Machine-learning estimates for real and hypothetical materials (not first-principles results)

Calculations on Ca5Ge3F (space group I4/mcm) with ML-r2SCAN yield a characteristic Debye temperature Θ of 361 K.

Calculations on Tl2CoPb3O12 (space group C2/m) with ML-r2SCAN yield a characteristic Debye temperature Θ of 321 K.

With ML-r²SCAN+rVV10, we obtain for C8H10CuN6S2 (space group P-1) a characteristic Debye temperature Θ of 280 K.

With ML-r2SCAN, we obtain for Zr12In27Ga16Ru7 (space group P4/mmm) a characteristic Debye temperature Θ of 307 K.

With ML-r2SCAN, we obtain for Lu5Fe2O12 (space group C2/m) a characteristic Debye temperature Θ of 424 K.

With ML-r2SCAN, we obtain for Ca2YTaO6 (space group P2_1/m) a characteristic Debye temperature Θ of 540 K.

With ML-r2SCAN, we obtain for La4Mg3Mn6Co18Pt3 (space group Pmm2) a characteristic Debye temperature Θ of 313 K.

Calculations on InZrN (space group P-6) with ML-r2SCAN yield a characteristic Debye temperature Θ of 334 K.